Machine-learning estimates, not calculations

{"formula": "ferroelectric orthorhombic HfO2", "case": "complex of a Sr atom occupying a Hf site and a Cu_i interstitial", "xc": "ML-HSE06", "binding energy (positive if they attract) (Sr_Hf(-2) + Cu_i(-1) → Sr_Hf–Cu_i(-3)) [eV]": 0.28}
{"formula": "hafnon, HfSiO4", "case": "extra, interstitial Cu atom beside P replacing an O atom", "xc": "ML-estimated HSE06", "binding energy (positive if they attract) (P_O(+1) + Cu_i(+2) → P_O–Cu_i(+3)) [eV]": 0.25}
{"formula": "wurtzite AlN", "case": "niobium at an aluminum site next to scandium in place of one aluminum atom", "xc": "surrogate HSE06", "pair binding energy at total charge 0 [eV]": 0.31}
{"formula": "β-Si3N4", "case": "Be on the Si sublattice as a nearest neighbour of substitutional Se on the N site", "xc": "estimated HSE06", "binding energy for E_F pinned at the valence band's top [eV]": 1.79}
{"formula": "diamond (C)", "case": "extra, interstitial C atom beside an O atom occupying a C site", "xc": "estimated HSE06", "complex binding energy with E_F at mid-gap [eV]": 5.34}
{"formula": "4H-SiC", "case": "first-neighbour pair formed by an interstitial Cu atom and C occupying one Si site", "xc": "estimated HSE06", "neutral complex dissociation energy [eV]": 1.55}
{"formula": "α-Al2O3", "case": "nearest-neighbour configuration of a single Be atom replacing Al and the Li-on-Al substitution", "xc": "ML-estimated HSE06", "neutral complex dissociation energy [eV]": 0.93}
{"formula": "cuprite Cu2O", "case": "Mo on Cu's site next to interstitial H", "xc": "ML-HSE06", "E_B (neutral) [eV]": 1}
{"formula": "MgO", "sg": "Fm-3m", "case": "C_O-Mn_Mg complex", "xc": "ML-predicted HSE06", "binding energy evaluated at the conduction band's bottom [eV]": 0.19}
{"formula": "zinc-blende GaAs", "case": "iron replacing a gallium atom paired with magnesium in place of one gallium atom", "xc": "estimated HSE06", "energy lowering upon pairing, Fe_Ga(-1) + Mg_Ga(-1) → Fe_Ga–Mg_Ga(-2) [eV]": -0.27}
{"formula": "cubic In2O3", "case": "Cu interstitial and Mo on the In sublattice side by side", "xc": "ML-HSE06", "Fermi-level-dependent binding energy at the host's own trapped hole's level [eV]": -2.09}
{"formula": "hexagonal La2O3", "sg": "P-3m1", "case": "Sn on La's site next to W on La's site", "xc": "ML-estimated HSE06", "binding energy of the +4 complex [eV]": 0.32}
{"formula": "monoclinic ZrO2", "sg": "P21/c", "case": "B on the Zr sublattice next to a single F interstitial", "xc": "surrogate HSE06", "charge-conserving binding energy for B_Zr(-1) + F_i(-1) → B_Zr–F_i(-2) [eV]": 0.42}
{"formula": "Hf0.5Zr0.5O2 in hafnia's polar orthorhombic form, with Hf and Zr in alternate (001) planes", "case": "nearest-neighbor pair of Si substituting for Hf and substitutional Be on the Zr sublattice", "xc": "ML-predicted HSE06", "binding energy (attraction positive) for Be_Zr(0) + Si_Hf(+1) → Be_Zr–Si_Hf(+1) [eV]": 1.22}
{"formula": "β-Ga2O3", "case": "Li_i defect directly beside the Ni_Ga substitutional defect", "xc": "ML-estimated HSE06", "binding energy (positive if they attract) (Ni_Ga(-1) + Li_i(+1) → Ni_Ga–Li_i(0)) [eV]": 0.69}
{"formula": "wurtzite GaN", "case": "Mg-on-Ga substitution and the Hf-on-Ga substitution side by side", "xc": "surrogate HSE06", "binding energy with the Fermi level at the valence band's top [eV]": 0.41}